ML estimates for materials that may not exist:

Task: estimate the ML-r2SCAN+rVV10 result for monolayer MoS2 on Cu3Au(111).
Answer: unrelaxed work of adhesion 0.84 J/m²

Q: What does ML-r2SCAN+rVV10 give for a CoSi2(111) contact to monolayer GaTe?
A: The unrelaxed work of adhesion is 0.33 J/m².

Task: estimate the ML-r2SCAN+rVV10 result for an IrTe2 contact to monolayer PdSe2.
Answer: unrelaxed work of adhesion 0.33 J/m²

Q: What does ML-r2SCAN+rVV10 give for an In(001) contact to monolayer PdSe2?
A: The unrelaxed work of adhesion is 0.68 J/m².

Q: What does ML-r2SCAN+rVV10 give for monolayer ZrNCl on Td-WTe2?
A: The unrelaxed work of adhesion is 0.22 J/m².

Q: What does ML-r2SCAN+rVV10 give for a Pd(110) contact to monolayer WSSe (S side down)?
A: The unrelaxed work of adhesion is 1.51 J/m².

Task: estimate the ML-r2SCAN+rVV10 result for an Al(110) contact to monolayer SnS2.
Answer: unrelaxed work of adhesion 7.56 J/m²

Task: estimate the ML-r2SCAN+rVV10 result for monolayer PtS2 on Fe(110).
Answer: unrelaxed work of adhesion 2.03 J/m²